Output of a DFT surrogate for possibly hypothetical materials (not calculations):

When a F<sub>O</sub> center in ordered inverse spinel MgGa<sub>2</sub>O<sub>4</sub> (P4<sub>1</sub>22, no. 91) is calculated with ML-r²SCAN with HSE06 band edges (remark: further charges may be stable), the transition level above valence band (+1/0) is 4.67 eV.
We ran ML-r²SCAN with HSE06 band edges on interstitial H in InSiO3 (P-31m) (in the growth that favours it most) (remark: further charges may be stable) and found that its formation energy with Fermi level in mid gap is 1.22 eV.
When Ba<sub>4</sub>Ti<sub>3</sub>GeTe<sub>4</sub>O<sub>24</sub> (P4<sub>2</sub>nm, no. 102) is calculated with ML-r2SCAN, the electronic permittivity by r2SCAN is 4.21.
We ran ML-r²SCAN+U on RbCr<sub>3</sub>O<sub>8</sub> (C2/m, no. 12) and found that its estimated band gap is 1.99 eV.
We ran ML-HSE06 on a V<sub>S</sub> center in YMgScS<sub>4</sub> (P1, no. 1) (remark: further charges may be stable) and found that its transition level above valence band (+1/0) is 2.50 eV.
When P4<sub>2</sub>/mnm TiO<sub>2</sub> (100) on top of Pnma Sb<sub>2</sub>Se<sub>3</sub> (100), lattice match 2 is calculated with ML-r²SCAN+rVV10 (remark: this method failed a lab check), the work of separation is 0.24 J/m².
When amorphous Si87Ta13 oxynitride with 64% N is calculated with ML-r²SCAN+rVV10 (remark: a learned potential made the glass), the density is 3.86 g/cm³.
We ran ML-r²SCAN with HSE06's shift on amorphous Hf<sub>0.46</sub>Zr<sub>0.23</sub>Ti<sub>0.15</sub>Ga<sub>0.16</sub>O<sub>1.92</sub> (remark: a learned potential made the glass; this method failed a lab check) and found that its estimated Tauc gap is 4.41 eV.
When Au<sub>7</sub>Zn<sub>3</sub> (C2/m, no. 12) is calculated with ML-r2SCAN, the plasma frequency is 7.54 eV.
We ran ML-r2SCAN on SrCu<sub>2</sub>Si (Cmcm, no. 63) and found that its shear modulus is 33.8 GPa.
When amorphous Al<sub>0.8</sub>Sm<sub>0.2</sub>O<sub>1.09</sub>N<sub>0.27</sub>/Ga<sub>2</sub>AsSb is calculated with ML-r²SCAN with hybrid band edges (remark: a learned potential made the glass; this method failed a lab check; 4f levels left out), the electron barrier is 2.32 eV.
We ran ML-r2SCAN on VIn<sub>6</sub>Ir (P4/mmm, no. 123) and found that its shear modulus is 33.1 GPa.
When amorphous SiO<sub>2</sub>/HfO<sub>2</sub> with a mixed-oxide dipole layer (75% Pr, 25% Ta) is calculated with ML-r2SCAN (remark: a learned potential made the glass; this method failed a lab check; the HfO2 is largely crystalline), the threshold shift is -0.454 V.
When CoAl (110)/Nb<sub>2</sub>O<sub>5</sub> (110) is calculated with ML-r²SCAN+rVV10 (remark: this method failed a lab check), the work of separation is 1.22 J/m².
We ran ML-HSE06 with spin–orbit coupling on ZnS/ZnSe0.0625Te0.9375 on ZnTe(001) (remark: this method failed a lab check) and found that its hole barrier from the first layer into the second is -0.86 eV.
We ran ML-r²SCAN+rVV10 on the (01-1) surface of C7H10ClN3O3S (P-1) and found that its ionization potential is 5.84 eV.